Surrogate-model predictions

| Formula | Theory | Remark | Result |
|---|---|---|---|
| R32 Ni3Se2(01-12) on P63/mmc Cd(10-10) | estimated r2SCAN+rVV10 | - | work of interfacial separation 1.09 J/m² |
| film of fcc Rh (110) on rhombohedral RbErS2 (10-11) | estimated r2SCAN+rVV10 | this method failed a lab check: work of separation | work of interfacial separation 1.4 J/m² |
| film of fcc Al (111) on tetragonal Cu2WS4 (001) | estimated r2SCAN+rVV10 | this method failed a lab check: work of separation | work of interfacial separation 0.45 J/m² |
| Ni (111) coating on N-ended TaN (10−12) (tungsten carbide structure) | estimated r2SCAN+rVV10 | this method has passed no lab check, and failed one on pairs that react | work of separation (WoS) 2.88 J/m² |